Output of a DFT surrogate for real and hypothetical materials

Sc6Si2Ga (Immm) by ML-r²SCAN → plasma frequency 1.4 eV
Zr5Sn2Bi (P-1) by ML-r²SCAN → plasma frequency 2.4 eV
CaY3Si9Sn3 (C2/m) by ML-r²SCAN → plasma frequency 3.3 eV
Ta4Ti3CoW3 (C2/m) by ML-r²SCAN → plasma frequency 3.4 eV
Ba10Ga3As3 (P-62m) by ML-r²SCAN → plasma frequency 1.2 eV
Zr5Fe2Ge2Sb3C (Pnma) by ML-r²SCAN → plasma frequency 1.7 eV
AuInAs2 (C2/m) by ML-r²SCAN → plasma frequency 5.6 eV
Pd5RuSb (P4/mmm) by ML-r²SCAN → plasma frequency 3.6 eV
La4GaSeSi2 (P2/m) by ML-r2SCAN+rVV10 → plasma frequency 2.3 eV
ZrAlCo2Ni5Pd (Pmmm) by ML-r²SCAN → plasma frequency 3.3 eV
Li3Cr3Cu2S16 (Cmcm) by ML-r²SCAN → plasma frequency 1.1 eV
FePtSb4 (P2/m) by ML-r²SCAN → plasma frequency 2.8 eV
Ti2Co5GePtW2 (P1) by ML-r²SCAN → plasma frequency 1.9 eV
ZrCo4Ga3 (R-3m) by ML-r²SCAN → plasma frequency 3.1 eV
TiMnB4 (Immm) by ML-r²SCAN → plasma frequency 3.3 eV
Pd5Tl (Pmm2) by ML-r²SCAN → plasma frequency 4.1 eV